| crystal | method | valence offset (film less substrate) [eV] |
|---|---|---|
| rhombohedral Ga2O3(0001)/GeSe(100) stack | ML-r²SCAN+rVV10 with HSE06 band edges | -2.7 |
| InGaP2(100) [zincblende (110)]/WS2(0001) stack | ML-r²SCAN+rVV10 with HSE06 band edges | 0.0 |
| Fm-3m BaF2(110) on R-3m Ba2NF(10-14) | ML-r²SCAN+rVV10 with HSE06 band edges | -5.7 |
| P4/nmm BiOI(001) on P6322 BaAl2O4(0001) | ML-r²SCAN+rVV10 with HSE06 band edges | -0.4 |
| RbF(100)/CoF2(100) stack | ML-r²SCAN+rVV10 with HSE06 band edges | -0.3 |
| F-43m BAs(110) on Pnma SrHfO3(010) | ML-r²SCAN+rVV10 with HSE06 band edges | 3.0 |
| Ca2Si(001)/monoclinic Ga2O3(100) stack, lattice match 2 | ML-r²SCAN+rVV10 with HSE06 band edges | 4.2 |
| Si(100)/Si(111) stack | ML-r²SCAN+rVV10 with HSE06 band edges | 0.0 |
| Cu2HgGeS4(110)/Ba3V2O8(01-12) stack | ML-r²SCAN+rVV10 with HSE06 band edges | 2.5 |
| Pb2ZrTiO6(110) [perovskite (100)]/TeO3(01-12) stack | ML-r²SCAN+rVV10 with HSE06 band edges | 2.3 |
| CaAl4O7(100)/SrGeTeO6(0001) stack | ML-r²SCAN+rVV10 with HSE06 band edges | 0.7 |
| ZrS2(0001)/Si(110) stack, lattice match 2 | ML-r²SCAN+rVV10 with HSE06 band edges | -0.5 |